Machine-learning estimates, not calculations

crystal; space group; system; theory; remark; result
BN; F-43m; Se on N's site next to interstitial H; surrogate HSE06 hybrid DFT; shallow levels aren't counted; trap level E_t − E_v (2+/0) 2.85 eV
calcium fluoride (CaF2); Fm-3m; diffusion of interstitial gold, fluorite-type, 1- charge state; surrogate r2SCAN meta-GGA; -; migration barrier 1.19 eV
hexagonal germanium dioxide; -; phosphorus substituting for germanium complexed with lutetium substituting for germanium; ML-HSE06 hybrid DFT; -; pair binding energy ((Lu_{Ge}–P_{Ge})[0] from Lu_{Ge}[-] + P_{Ge}[+], energy released on pairing) 1.29 eV
wurtzite AlN; P63mc; Ga on Al's site next to interstitial Be; ML-estimated HSE06 hybrid DFT; shallow levels aren't counted; trap depth E_c − E_t (2+/0) 1.81 eV
diamond cubic Si; Fd-3m; C on Si's site next to interstitial Si; ML-HSE06 hybrid DFT; shallow levels aren't counted; trap level E_t − E_v (2+/0) 0.34 eV
sinoite (disilicon dinitride oxide); -; nickel interstitial complexed with an oxygen vacancy; ML-predicted HSE06 hybrid DFT; -; pair binding energy ((V_{O}–Ni_{i})[+] from V_{O}[0] + Ni_{i}[+], energy released on pairing) 1.28 eV
ZnTe; F-43m; B on Zn's site next to interstitial Mn; ML-predicted HSE06 hybrid DFT; -; pair binding energy (p-type limit, E_F = E_v, energy released on pairing) -0.28 eV
α-quartz silica; P3_221; copper interstitial complexed with a copper interstitial; ML-HSE06 hybrid DFT; -; pair binding energy ((Cu_{i}–Cu_{i})[0] from Cu_{i}[-] + Cu_{i}[+], energy released on pairing) 2.58 eV
scandium oxide (Sc2O3); Ia-3; diffusion of interstitial molybdenum, bixbyite, 3+ charge state; estimated r2SCAN meta-GGA; -; migration barrier 2.32 eV
lithium tantalate (LiTaO3); R3c; diffusion of interstitial platinum, rhombohedral, neutral charge state; surrogate r2SCAN meta-GGA; -; migration barrier 1.22 eV
rutile TiO2; P42/mnm; Sb on Ti's site next to interstitial Cr; estimated HSE06 hybrid DFT; -; pair binding energy ((Sb_{Ti}–Cr_{i})[0] from Sb_{Ti}[0] + Cr_{i}[0], energy released on pairing) 0.11 eV
IGZO (InGaZnO4); P2/m; tantalum substituting for indium complexed with iron substituting for zinc, alloy with ordered site occupancy; ML-HSE06 hybrid DFT; shallow levels aren't counted; trap level E_t − E_v (3+/2+) 1.5 eV
monoclinic ZrO2; P21/c; Mn on Zr's site next to Mo on Zr's site; estimated HSE06 hybrid DFT; -; pair binding energy (neutral defects, energy released on pairing) 2.08 eV
4H-SiC; P63mc; Ge on C's site next to P on Si's site; ML-estimated HSE06 hybrid DFT; -; pair binding energy (p-type limit, E_F = E_v, energy released on pairing) 0.18 eV
Y2O3; Ia-3; As migration by the vacancy mechanism, bixbyite, on O's site, paired with a vacancy of O, charge +1; ML-r2SCAN meta-GGA; -; migration barrier 2.3 eV
tungsten disulfide (WS2); P6_3/mmc; diffusion of interstitial antimony, bulk 2H, 1+ charge state; ML-r2SCAN meta-GGA; -; migration barrier 1.01 eV